# A fitted model's guesses for known or invented materials (not simulated directly)

ML-DFT (r2SCAN) gives a neutral Ba-site vacancy in Ba6Cu2Pd (Immm, #71) (under barium-rich conditions) a ΔEf of 0.97 eV.
ML-r²SCAN+rVV10 gives a neutral Se vacancy in KYSe2 (R-3m) (Se-rich) a ΔEf of 5.10 eV.
ML-DFT (r2SCAN) predicts that a neutral O vacancy in B2VO4(PO4) (I-4m2) (O-rich) has a ΔEf of 2.63 eV.
ML-DFT (r2SCAN) gives a neutral O-site vacancy in YAl3O6 (P-1, #2) (under oxygen-rich conditions) a ΔEf of 6.57 eV.
ML-DFT (r2SCAN) gives a neutral Rh-site vacancy in Hf10RhSb5 (I422, #97) (under rhodium-rich conditions) a ΔEf of 2.54 eV.
ML-DFT (r2SCAN) gives a neutral Sn-site vacancy in Ni4Sn (Imma, #74) (under tin-rich conditions) a ΔEf of 2.38 eV.
ML-r²SCAN+rVV10 predicts that a neutral O vacancy in BaSrTi2O6 (Cm) (O-rich) has a ΔEf of 5.35 eV.
ML-DFT (r2SCAN) predicts that a neutral Ge-site vacancy in Ca2Al4GeO9 (Ama2, #40) (under germanium-rich conditions) has a ΔEf of 4.51 eV.